Surrogate-model predictions

We ran ML-predicted r2SCAN+rVV10 on the IrSi(010) (Pnma)/TiC(100) (Fm-3m) interface and found that its work of separation is 2.74 J/m². We ran ML-predicted r2SCAN+rVV10 on Fd-3m LaRh2(110) on Pnma YF3(010) (remark: this method failed a lab check: work of separation) and found that its work of separation is 0.73 J/m². We ran ML-predicted r2SCAN+rVV10 on the YPt3(100) (Pm-3m)/Ag2O(100) (Pn-3m) interface (remark: this method failed a lab check: work of separation) and found that its work of separation is 3.19 J/m². We ran ML-predicted r2SCAN+rVV10 on the Ti2InN(10-10) (P6_3/mmc)/Al(100) (Fm-3m) interface and found that its work of separation is 1.58 J/m². When I41/amd Mo2N(001) on Pm-3m TmAu(111) is calculated with ML-predicted r2SCAN+rVV10, the work of separation is 2.89 J/m². When the HoHg(110) (Pm-3m)/Ni(111) (Fm-3m) interface is calculated with ML-predicted r2SCAN+rVV10, the work of separation is 3.13 J/m². We ran ML-predicted r2SCAN+rVV10 on the Nb3Ge(111) (Pm-3n)/CdF2(111) (Fm-3m) interface (remark: this method failed a lab check: work of separation) and found that its work of separation is 1.6 J/m². When the ZrSi2(001) (Cmcm)/YH2(111) (Fm-3m) interface is calculated with ML-predicted r2SCAN+rVV10, the work of separation is 1.84 J/m². We ran ML-predicted r2SCAN+rVV10 on the YSi2(10-11) (P6/mmm)/Y2BiO2(001) (I4/mmm) interface and found that its work of separation is 1.9 J/m². When the Ta(111) (Im-3m)/Bi2Se3(0001) (R-3m) interface is calculated with ML-predicted r2SCAN+rVV10 (remark: this method failed a lab check: work of separation), the work of separation is 2.93 J/m². We ran ML-predicted r2SCAN+rVV10 on the W(110) (Pm-3n)/P2O5(100) (Pnma) interface (remark: this method failed a lab check: work of separation) and found that its work of separation is 2.22 J/m². When the TiIr3(110) (Pm-3m)/BaAu2O4(112) (I4_1/a) interface is calculated with ML-predicted r2SCAN+rVV10 (remark: this method failed a lab check: work of separation), the work of separation is 4.35 J/m². We ran ML-predicted r2SCAN+rVV10 on the Si3Ge(110) (P-4m2) [diamond structure (100)]/Sr2Ta2O7(010) (Cmcm) interface and found that its work of separation is 0.65 J/m². We ran ML-predicted r2SCAN+rVV10 on the Cs2Se3(010) (Cmc2_1)/ZnAs2(100) (P2_1/c) interface and found that its work of separation is 0.45 J/m². We ran ML-predicted r2SCAN+rVV10 on the Sc5Si3(10-10) (P6_3/mcm)/Si3N4(10-10) (P31c) interface (remark: this method failed a lab check: work of separation) and found that its work of separation is 3.51 J/m². We ran ML-predicted r2SCAN+rVV10 on the ZnWO4(010) (P2/c)/CaSb2O6(11-20) (P-31m) interface and found that its work of separation is 1.39 J/m².